Surrogate-model predictions

We ran ML-estimated HSE06 on the N_O-Na_i pair in quartz-type GeO2 and found that its stabilization energy of the pair in N_O(-1) + Na_i(+1) → N_O–Na_i(0) is 1.19 eV.
We ran ML-HSE06 on Ru migration by the interstitial mechanism in InP (F-43m) (zinc-blende, charge +4) and found that its long-range migration barrier is 1.91 eV.
We ran estimated HSE06 on N migration by the interstitial mechanism in YOF (R-3m) (rhombohedral, charge +3) and found that its diffusion barrier is 1.3 eV.
When P on Hf's site next to Sc on Hf's site in m-HfO2 is calculated with estimated HSE06 (remark: shallow levels aren't counted), the -2/-4 thermodynamic level (from VBM) is 5.27 eV.
When a nearest-neighbor pair of a Cu interstitial and a Zn vacancy in wurtzite ZnO is calculated with ML-predicted HSE06 (remark: shallow levels aren't counted), the ε(0/-1) − E_V is 1.87 eV.
When substitutional C on the Si site paired with a single C atom replacing Si at nearest-neighbour distance in beta-Si3N4 (P63/m) is calculated with ML-estimated HSE06, the binding energy for C_Si(0) + C_Si(0) → C_Si–C_Si(0) is 0.48 eV.
When interstitially diffusing Co in charge state 0 in BN (hexagonal) is calculated with surrogate r2SCAN, the energy barrier for diffusion (excluding formation) is 0.15 eV.
When a nearest-neighbor pair of titanium in place of one copper atom and an indium atom occupying a copper site in cuprite Cu2O is calculated with surrogate HSE06, the pair binding energy (In_Cu(0) + Ti_Cu(0) → In_Cu–Ti_Cu(0)) is 0.19 eV.